formula & symmetry & case & functional & remark & result \\
\hline
Zr3Pt4Sb4 & I-42m & - & ML-DFT (r2SCAN) & without LO-TO splitting & highest zone-center phonon frequency 230 cm-1 \\
CaPbZrTiO$_6$ & P2$_1$, monoclinic & (001) facet & ML-r2SCAN+rVV10 & - & surface energy 1.16 J/m2 \\
Sc$_2$CuAl$_3$ & Cmc2$_1$, orthorhombic & neutral Al vacancy, at the Al-rich extreme & ML-DFT (r2SCAN) & - & formation energy 2.05 eV \\
amorphous Sb$_{31}$Te$_{22}$Se$_{47}$ (at.%) & - & - & ML-DFT (r2SCAN) & a learned potential made the glass & static dielectric constant 33.2 \\
amorphous (La$_2$O$_3$)$_{0.361}$(HfO$_2$)$_{0.639}$ & - & - & ML-DFT (r2SCAN) & a learned potential made the glass & static dielectric constant 22.5 \\
amorphous Hf$_{32}$Sb$_{34}$Te$_{24}$Se$_{10}$ (at.%) & - & - & ML-r2SCAN+rVV10 & a learned potential made the glass & Young's modulus 46.0 GPa \\
Nb$_4$SiC$_2$P & P$\bar{6}$m2, hexagonal & single Si ↔ Nb site swap, charge: 0 & ML-DFT (r2SCAN) & - & energy to exchange two nearby atoms 4.57 eV \\
Ba$_3$Sr$_3$Sb$_2$N$_2$ & P6$_3$/mmc, hexagonal & K dopant on a Ba site, under the most favorable growth conditions for the defect & ML-r2SCAN+rVV10 with HSE06 band edges & further charges may be stable & formation energy with Fermi level in mid gap 0.35 eV \\
La$_3$As$_2$O$_7$Cl & P4$_2$/mnm, tetragonal & H at an interstitial site & an ML model of the study of a defect (r2SCAN+rVV10, against HSE06's band edges, with one trapped carrier's self-interaction removed) & further charges may be stable & defect's formation energy in mid-gap, under the growth that favours it 1.17 eV \\
amorphous As5Ge8Ga6Te81 & - & - & an ML model of a learned potential & - & density 5.51 g/cm³ \\
pyrite-type copper disulphide & - & - & ML-DFT (r2SCAN) & - & phonon-limited resistivity at 300 K 35.9 μΩ cm \\
Th$_2$InN & P4/nmm, tetragonal & - & ML-GW (G0W0 from r2SCAN) & - & estimated band gap 0.12 eV \\
Zr$_2$RhGe$_2$ & C2/m, monoclinic & (20$\bar{1}$) facet & ML-RPBE & - & adsorption energy of H by RPBE -0.29 eV \\
Li$_3$Ag$_2$Ge$_3$ & Pn$\bar{3}$m, cubic & (221) facet & an ML model of the study of adsorption in HSE06 (starting from r2SCAN's structures) & - & adsorption energy of H by HSE06 -0.12 eV \\
1L-HfSe$_2$ in contact with Pt (111) & - & - & ML-r2SCAN+rVV10 & - & unrelaxed work of separation 1.07 J/m² \\
P-3m1 NiTe2(0001) on Fm-3m RbCl(100), fit 2 & - & - & ML-r2SCAN+rVV10 with HSE06 band edges & this method failed a lab check & electron barrier 3.75 eV \\